Values estimated by a neural network

compound	symmetry	functional	ab-plane hole mass [m0]
TcGeWO6	R3m	ML-DFT (r2SCAN)	3.4